Calculated results with some random noise added

crystal  symmetry  system  method  remark  result
HfZrO4  Pc  1NN complex of Si occupying one Hf site with substitutional W on the Hf site, an ordered alloy  approximate HSE06  some electrons of Si_Hf–W_Hf(-3) may be the host's own  -1/-3 level, VBM-referenced 5.33 eV
α-quartz SiO2  -  complex of a P atom occupying a Si site and a vacant O site  approximate HSE06  -  binding energy (positive if they attract) (between neutral defects) 1.44 eV
wurtzite BeO  -  complex of the Be monovacancy and the H_i defect at nearest-neighbour separation  approximate HSE06  -  reaction energy gain for v_Be(-2) + H_i(-1) → v_Be–H_i(-3) -1.17 eV
A-La2O3  -  nearest-neighbor pair of Zr in place of one La atom and Y in place of one La atom  approximate HSE06  -  binding energy (positive if they attract) (Y_La(0) + Zr_La(+1) → Y_La–Zr_La(+1)) 0.52 eV
AlN  P63mc  N-site O with an adjacent N vacancy with charge +2, wurtzite  approximate r2SCAN  The guest and the vacancy have formal charges of one sign, so they may repel, and be kept together only by the definition  activation energy for migration (within the (0 0 1) plane) 4.24 eV
α-Al2O3  -  C_O-H_i pair  approximate HSE06  C_O–H_i(+5) may not be converged; the host may rearrange around C_O–H_i(+5)  energy of the +5/+3 transition below the conduction band bottom 6.55 eV
Si3N4  -  Ga_int [+1], β-phase  approximate r2SCAN  -  migration barrier (along [0 0 1]) 0.32 eV
HfO2  Pca21  nearest-neighbor pair of a H atom at an interstitial site and a vacant O site  approximate HSE06  the atom fills the vacancy  depth of the +3/+1 level below the CBM 3.9 eV
zinc-blende ZnTe  -  N on Te's site next to interstitial H  approximate HSE06  -  binding energy of the neutral pair 4.56 eV
diamond  -  Sb interstitial with charge +1, unpaired electrons: 2  approximate r2SCAN  The final single points moved r2SCAN's barrier by +0.16 eV, so it depends on the k-points, or on which electronic state a run finds; If the spin changes on the way, to 0 unpaired electrons, the barrier in r2SCAN could be as low as 5.20 eV; If the spin changes on the way, to 0 unpaired electrons, the barrier in HSE06 could be as low as 5.27 eV  long-range migration barrier (in all three dimensions) 6.49 eV
4H-SiC  -  F on C's site next to Ge on Si's site  approximate HSE06  -  binding energy with the Fermi level at the conduction band's bottom 0.6 eV
tetragonal SrTiO3  -  Al on Ti's site next to Mg on Ti's site  approximate HSE06  sensitive to the host's soft mode; the perfect host can distort, which the reference lacks; the host may rearrange around Al_Ti–Mg_Ti(0); the host may rearrange around Mg_Ti(0)  binding energy (positive if they attract) (Al_Ti(0) + Mg_Ti(0) → Al_Ti–Mg_Ti(0)) 0.47 eV
monoclinic ZrO2  P21/c  Si at a site normally held by Zr as a nearest neighbour of substitutional Ti on the Zr site  approximate HSE06  some electrons of Si_Zr–Ti_Zr(-3) may be the host's own; some electrons of Si_Zr(-2) may be the host's own  binding energy (Fermi level at the conduction band's bottom) -0.04 eV
wurtzite GaN  -  Sb_int with charge -1  approximate r2SCAN  In r2SCAN a form with the displaced host atom further from the guest, or the host further rearranged, lies up to 0.3 eV below the lowest compact form  energy barrier for diffusion (excluding formation) (within the (0 0 1) plane) 2 eV
β-Ga2O3  -  complex of F replacing an O atom and a H interstitial  approximate HSE06  -  +2/0 thermodynamic level (from VBM) 4.17 eV
diamond-cubic Ge  -  1NN complex of Sb substituting for Ge with one F atom in an interstitial position  approximate HSE06  -  binding energy with the Fermi level at the valence band's top 0.21 eV
NiSi  Pnma  F on interstitial sites, orthorhombic  approximate r2SCAN  -  migration barrier (along [0 1 0]) 0.04 eV
zinc-blende CdTe  -  +2 state of interstitial Ti atoms, unpaired electrons: 2  approximate r2SCAN  -  long-range migration barrier (in all three dimensions) 0.64 eV
hafnon, HfSiO4  -  interstitial He in charge state 0  approximate r2SCAN  -  migration barrier (along [0 0 1]) 0.1 eV
diamond cubic Si  Fd-3m  interstitial H with one C atom in an interstitial position as its nearest neighbour  approximate HSE06  -  binding energy (positive if they attract) (between neutral defects) 3.1 eV
cubic Sc2O3  Ia-3  N_O-V_O pair  approximate HSE06  -  position of the +4/+2 level above the VBM 1.21 eV
zinc-blende InP  F-43m  phosphorus in place of one indium atom paired with silicon at an indium site  approximate HSE06  -  E(+2/+1) − E_VBM 0.44 eV
GaP  F-43m  Br interstitial in charge state -1, zinc-blende  approximate r2SCAN  The lowest form's or the saddle's largest moves, in the smaller cell and then in HSE06, add up to over 0.8 Å, so HSE06's value is less sure  migration barrier (in all three dimensions) 0.97 eV
crystalline InGaZnO4, with Ga and Zn ordered in rows  -  nearest-neighbour configuration of the Zn vacancy and Ga at a site normally held by Zn  approximate HSE06  the host may rearrange around v_Zn(0)  binding energy for all-neutral constituents 2.66 eV